Estimates from a network trained on simulations for materials that may not exist

ML-r2SCAN meta-GGA predicts that Ca6Mg15Ga11Ag (space group P42/mnm, No. 136) has an average linear thermal expansivity at room temperature of 18.1 ppm/°C. ML-r2SCAN meta-GGA gives the CrAl2C (10-10) surface (space group P63/mmc, No. 194) a workfunction of 4.16 eV. ML-r2SCAN+rVV10 predicts that LiCa28Zn10Ni7Rh16 (space group P21/m, No. 11) has a free-carrier plasma frequency of 2.00 eV. an ML model of a dielectric-dependent hybrid + SOC gives LaGaO3/NaSbO3 on LaScO3(001) (remark: this method failed a lab check) a CBM of NaSbO3 relative to LaGaO3 of -3.12 eV. ML-r2SCAN+rVV10 predicts that cubic PrMg(100) covered by orthorhombic ZrGe2(010) (remark: this method failed a lab check) has a work of separation per unit area of 3.13 J/m2. ML-r2SCAN with HSE06's shift predicts that amorphous Al61Ti25Si14 oxynitride with 31% N (remark: a learned potential made the glass; this method failed a lab check) has a predicted Tauc-plot optical bandgap of 3.68 eV. ML-r2SCAN and r2SCAN+rVV10 predicts that ScSn2IrS5 (space group P2/c, No. 13) has a static dielectric constant of 28.6. ML-r2SCAN+rVV10 with HSE06 band edges gives interstitial Cu in CuSeCl5 (space group C2) (remark: further charges may be stable) a trap level Et − Ev (+/0) of 1.34 eV. ML-r2SCAN+rVV10 with HSE06 band edges gives the 1L MoTe2/CoSi2(111) interface (remark: this method failed a lab check) an n-SBH of 1.08 eV. ML-r2SCAN+U predicts that FrCuGaF6 (space group Imma) has an electron effective mass m* of 12.5 m0. ML-HSE06 hybrid DFT predicts that F substituting for O in La4Zr3O12 (space group P1, No. 1) (remark: further charges may be stable) has a trap level Et − Ev (+/0) of 4.70 eV. ML-r2SCAN+D3 predicts that amorphous As5Ge5Al5Te85 (remark: a learned potential made the glass) has a formation energy per atom (ΔEf) of 0.06 eV/atom. ML-r2SCAN meta-GGA gives Ga3Mn4 (space group R-3, No. 148) a B0 of 80 GPa. ML-r2SCAN meta-GGA predicts that Bi3Rh on amorphous ZrO2 (remark: a learned potential made the glass) has a rigid work of separation of 0.13 J/m2. ML-r2SCAN+rVV10 gives amorphous Al59P31Mn10 oxide (remark: a learned potential made the glass) a formation energy per atom (E_form) of -2.87 eV/atom. ML-r2SCAN+rVV10 gives Fm-3m Pt(111) on P42/mnm MnF2(101) (remark: this method failed a lab check) a work of separation per unit area of 1.08 J/m2. ML-r2SCAN meta-GGA gives BaHg3O4 (space group P-62c, No. 190) (remark: without LO-TO splitting) a maximum zone-center phonon frequency (no LO-TO splitting) of 609 cm-1. ML-r2SCAN meta-GGA predicts that YTi2As (space group P42/mmc, No. 131) has a G-modulus of 51 GPa. ML-r2SCAN+rVV10 gives La5AsS4 (space group I4/mmm, No. 139) a B0 of 84 GPa. ML-r2SCAN meta-GGA gives Ir5ZnSb3 (space group P3m1) (remark: without LO-TO splitting) a maximum zone-center phonon frequency (no LO-TO splitting) of 235 cm-1. ML-r2SCAN meta-GGA predicts that PrRhAl (space group Pnma, No. 62) has a free-carrier plasma frequency of 3.27 eV. ML-r2SCAN+D3 predicts that amorphous Sb20Si8Se64S8 (remark: a learned potential made the glass) has a predicted bandgap energy with band tails omitted of 1.37 eV. ML-HSE06 hybrid DFT predicts that Zr5P2S4 (space group P-1, No. 2) has a predicted band gap of 0.00 eV. ML-PBEsol+U gives Y6V3Cr3Fe4O24 (space group P2, No. 3) (remark: without LO-TO splitting) a maximum zone-center phonon frequency (no LO-TO splitting) of 706 cm-1. ML-r2SCAN+rVV10 gives Ca0.6Al0.4O1.2 glass (remark: a learned potential made the glass) a formation energy per atom (E_form) of -3.24 eV/atom. ML-r2SCAN meta-GGA predicts that Ba3Sn on amorphous HfSiO4 (remark: a learned potential made the glass; this method failed a lab check) has an effective work function (EWF) of 3.57 eV. ML-r2SCANh gives LiBSe2 (space group C2, No. 5) a static dielectric constant of 7.8. ML-r2SCAN meta-GGA gives YIn on InGaAs2(110) an interfacial energy per unit area (γ_int) of -0.83 J/m2. ML-r2SCAN+rVV10 gives a two-layer MoCdTeO6 slab (remark: this method failed a lab check) a separation energy per unit area of 0.552 J/m2. ML-HSE06 hybrid DFT predicts that F on Se's site in GaSe (space group P63/mmc) (remark: further charges may be stable) has a trap level Et − Ev (+/0) of 0.78 eV. ML-r2SCAN with HSE06 band edges gives Ho substituting for Zn in Zn2SeS (space group P-4m2, No. 115) (remark: further charges may be stable; 4f levels left out) a trap level Et − Ev (+/0) of 2.71 eV. ML-r2SCAN meta-GGA gives Ba2LaAu2Zn (space group P4/mmm, No. 123) a B0 of 38.0 GPa.